Estimated by a model fitted to DFT

Q: What does ML-predicted HSE06 give for a complex of hafnium-site scandium and hafnium-site beryllium (Sc_Hf–Be_Hf) in monoclinic HfO2 (remark: shallow levels aren't counted)?
A: The transition level above valence band (0/-1) is 1.04 eV.

Task: estimate the ML-estimated HSE06 result for a complex of lithium in an interstitial position and aluminum-site zinc (Li_i–Zn_Al) in wurtzite AlN in P63mc, hexagonal (remark: shallow levels aren't counted).
Answer: transition level above valence band (+1/0) 0.29 eV